All values below are estimates from a machine-learned model of what the named method would give, not calculations or measurements. Some random noise has been added.

Here the work of separation for the Cd(0001)/YTaO4(-111) (M′-fergusonite structure) boundary decorated with C at a coverage of 0.72 ML (remark: this method failed a lab check: a work of adhesion's change between two substrates) is given by ML-r2SCAN+rVV10 as 0.6 J/m2.
Here the pair binding energy for a vacancy left by a missing Sn atom in SnO after capturing the H_i defect (remark: all defects neutral) is given by ML-HSE06 as 1.4 eV.
ML-HSE06 | a complex of one vacancy and two In and two Sn on adjoining lattice sites in germanium | total binding energy (energy released on assembling the neutral cluster from isolated neutral defects) | about 3.4 eV
The entry for H at an interstitial site trapped by a vacancy whose nearest neighbours include two Si in germanium records the ML-HSE06 attachment energy (one extra neutral interstitial joining a neutral cluster, positive if bound) as about 2.3 eV.
Here the pair binding strength (energy by which the neutral pair lies below its separate neutral constituents) for the nearest-neighbour pair of the Hf interstitial and the Li_i defect in InP (F-43m) is given by ML-HSE06 as about 0.59 eV.
